monoclinic Mg2ZnInGe3Se8 [Cm]; ML-r2SCAN; net spin moment: 0.000 μB/atom
monoclinic TaInSn3Ge4Se5S9 [P2]; ML-r2SCAN; predicted Eg (direct): 1.09 eV